Surrogate-model predictions

crystal  functional  remark  result
Cmcm Pd3S(111) on Cmcm NbB(001)  ML-estimated r2SCAN+rVV10  -  work of separation per unit area 3.95 J m-2
I4/mmm SrO2(001) with a P212121 BaSiO3(001) overlayer  ML-estimated r2SCAN+rVV10  -  work of separation per unit area 0.55 J m-2
P-6m2 WC(10-10) with a Pnnm NiSb2(101) overlayer  ML-estimated r2SCAN+rVV10  -  work of separation per unit area 2.07 J m-2
Co(0001)/LaAlO3(10−10) interface  ML-estimated r2SCAN+rVV10  this method failed a lab check: a work of adhesion's change between two substrates  interface separation energy 1.24 J m-2
P63/mmc Cd(0001) with a Fm-3m Pb(100) overlayer  ML-estimated r2SCAN+rVV10  -  work of separation per unit area 0.89 J m-2
P-6m2 GaSe(0001) with a R-3m RbLaSe2(0001) overlayer  ML-estimated r2SCAN+rVV10  -  work of separation per unit area 0.16 J m-2
I41/a BaAu2O4(110) with a P3121 BeF2(10-10) overlayer  ML-estimated r2SCAN+rVV10  -  work of separation per unit area 1.11 J m-2
Cmce Ga(100) on I4/mmm Bi2O2Te(101)  ML-estimated r2SCAN+rVV10  this method failed a lab check: work of separation  work of separation per unit area 0.71 J m-2
Fm-3m Cu(100) with a P3121 IrGe4(0001) overlayer  ML-estimated r2SCAN+rVV10  -  work of separation per unit area 2.66 J m-2
P-62m Pd2Ge(11-21) with a P-6m2 NbN(10-11) overlayer  ML-estimated r2SCAN+rVV10  -  work of separation per unit area 3.24 J m-2
I41/a CaZnF4(001) with a P2/c GdTaO4(001) overlayer  ML-estimated r2SCAN+rVV10  -  work of separation per unit area 1.72 J m-2
P-3m1 Ba5Nb4O15(0001) with a R-3m B13C2(0001) overlayer  ML-estimated r2SCAN+rVV10  this method failed a lab check: work of separation  work of separation per unit area 3.17 J m-2
Cmce Ta3I7(001) with a Cmcm InPO4(011) overlayer  ML-estimated r2SCAN+rVV10  -  work of separation per unit area 0.17 J m-2
Fm-3m TiN(100) with a P-3m1 Ni2In3(10-10) overlayer  ML-estimated r2SCAN+rVV10  -  work of separation per unit area 1.4 J m-2
Fm-3m HoS(100) with an I4/m Zr5Te4(110) overlayer  ML-estimated r2SCAN+rVV10  -  work of separation per unit area 1.04 J m-2
Pnnm PtO2(110) with a Fm-3m YSb(100) overlayer  ML-estimated r2SCAN+rVV10  this method failed a lab check: work of separation  work of separation per unit area 2.53 J m-2
R-3 CaSnO3(10-14) with a Pm-3m ScPt3(100) overlayer  ML-estimated r2SCAN+rVV10  this method failed a lab check: work of separation  work of separation per unit area 2.17 J m-2
Nb(110)/Si-terminated Ti3SiC2(0001) interface  ML-estimated r2SCAN+rVV10  this method has passed no lab check, and failed one on pairs that react  interface separation energy 4.74 J m-2
R-3m CdCN2(01-12) on Fm-3m PbTe(100)  ML-estimated r2SCAN+rVV10  -  work of separation per unit area 0.39 J m-2
Pmc21 AlInN2(010) [wurtzite (10-10)] on C2/c Nb2O5(100)  ML-estimated r2SCAN+rVV10  -  work of separation per unit area 1.19 J m-2
R-3 Mo3Te4(10-11) with a P-3m1 Sc2C(0001) overlayer  ML-estimated r2SCAN+rVV10  -  work of separation per unit area 2.22 J m-2
I41/amd Sn(100) with a P63/mmc La(0001) overlayer  ML-estimated r2SCAN+rVV10  -  work of separation per unit area 2.19 J m-2
I4/mmm TiAl3(101) with a P63/mmc Re(10-10) overlayer  ML-estimated r2SCAN+rVV10  -  work of separation per unit area 4.46 J m-2
Al(111) on NiSi(011) (MnP structure)  ML-estimated r2SCAN+rVV10  this method has passed no lab check, and failed one on pairs that react  interface separation energy 2.33 J m-2